Neural-network predictions for materials that may not exist (not simulated directly):

With ML-r2SCAN+rVV10, we obtain for Zn₁₅Sr₅S₁₂O₈ (space group Cmmm, orthorhombic) (remark: without LO-TO splitting) a top optical phonon of 647 cm⁻¹. Calculations on BeTaSi (space group P6₃/mmc, hexagonal) with ML-r²SCAN (remark: without LO-TO splitting) yield a top optical phonon of 661 cm⁻¹. Calculations on TaMnBaN₃ (space group I4mm, tetragonal) with ML-r²SCAN (remark: without LO-TO splitting) yield a top optical phonon of 826 cm⁻¹. Calculations on SrPbTeO₆ (space group P321, trigonal) with ML-r²SCAN (remark: without LO-TO splitting) yield a top optical phonon of 693 cm⁻¹. Calculations on ZnScBO₄ (space group P6̄, hexagonal) with ML-r2SCANh (remark: without LO-TO splitting) yield a top optical phonon of 1199 cm⁻¹. With ML-r²SCAN, we obtain for ScLaSr₂S₅ (space group R3̄, rhombohedral) (remark: without LO-TO splitting) a top optical phonon of 342 cm⁻¹. Calculations on ThRbF₅ (space group Pbcm, orthorhombic) with ML-r²SCAN (remark: without LO-TO splitting) yield a top optical phonon of 495 cm⁻¹. Calculations on Rb3Fe2O4 (space group Fdd2) with ML-r2SCAN+U (remark: without LO-TO splitting) yield a top optical phonon of 663 cm⁻¹.